Machine-learning estimates for materials that may not exist (not first-principles results):

the β-(Al<sub>0.25</sub>Ga<sub>0.75</sub>)<sub>2</sub>O<sub>3</sub>/β-(Al<sub>0.625</sub>Ga<sub>0.375</sub>)<sub>2</sub>O<sub>3</sub> heterojunction (substrate: β-Al<sub>0.75</sub>Ga<sub>1.25</sub>O<sub>3</sub>(010)) was studied in an ML model of a dielectric-dependent hybrid + SOC (remark: this method failed a lab check), where its hole barrier from the first layer into the second equals 0.14 eV.
Within an ML model of a dielectric-dependent hybrid + SOC, the Sr<sub>0.5</sub>Pb<sub>0.5</sub>TiO<sub>3</sub>/BaSn<sub>0.25</sub>Ti<sub>0.75</sub>O<sub>3</sub> heterojunction (substrate: AgNbO<sub>3</sub>(001)) (remark: this method failed a lab check) is found to have a hole barrier from the first layer into the second of 1.11 eV.
the Ba<sub>0.5</sub>Sr<sub>0.5</sub>ZrO<sub>3</sub>/Ba<sub>0.5</sub>Ca<sub>0.5</sub>HfO<sub>3</sub> heterojunction (substrate: KNbO<sub>3</sub>(001)) was studied in an ML model of a dielectric-dependent hybrid + SOC (remark: this method failed a lab check), where its hole barrier from the first layer into the second equals 0.02 eV.
the Sr<sub>0.5</sub>Pb<sub>0.5</sub>ZrO<sub>3</sub>/La<sub>0.5</sub>Y<sub>0.5</sub>Al<sub>0.25</sub>Sc<sub>0.75</sub>O<sub>3</sub> heterojunction (substrate: SrTiO<sub>3</sub>(001)) was studied in an ML model of a dielectric-dependent hybrid + SOC (remark: this method failed a lab check), where its hole barrier from the first layer into the second equals 0.96 eV.
β-In0.25Ga1.75O3/β-Al1.25In0.5Ga0.25O3 on β-AlGaO3(001) was studied in an ML model of a dielectric-dependent hybrid + SOC (remark: this method failed a lab check), where its hole barrier from the first layer into the second equals 0.09 eV.
the PbSnO<sub>3</sub>/Sr<sub>0.5</sub>Ca<sub>0.5</sub>HfO<sub>3</sub> heterojunction (substrate: KTaO<sub>3</sub>(001)) was studied in an ML model of a dielectric-dependent hybrid + SOC (remark: this method failed a lab check), where its hole barrier from the first layer into the second equals 0.90 eV.
Within an ML model of a dielectric-dependent hybrid + SOC, the YInO<sub>3</sub>/AgSbO<sub>3</sub> heterojunction (substrate: SrTiO<sub>3</sub>(001)) (remark: this method failed a lab check) is found to have a hole barrier from the first layer into the second of -0.50 eV.
Within an ML model of a dielectric-dependent hybrid + SOC, the LaGaO<sub>3</sub>/K<sub>0.5</sub>Ag<sub>0.5</sub>Ta<sub>0.5</sub>Nb<sub>0.5</sub>O<sub>3</sub> heterojunction (substrate: SrTiO<sub>3</sub>(001)) (remark: this method failed a lab check) is found to have a hole barrier from the first layer into the second of -0.48 eV.